SrAg2GeSeS3 (space group P1) / ML-r2SCAN / static dielectric constant: 13.5
Sr4Nb3Al3Zn14Co8 (space group P-4m2) / ML-r2SCAN / estimated energy band gap: 0.00 eV
interface between crystalline NbMoN2 and a-Al2O3 / ML-r2SCAN (remark: a learned potential made the glass; this method failed a lab check) / EWF: 3.56 eV
CdZnF4 (space group P2/c) / ML-r2SCAN / estimated energy band gap: 3.76 eV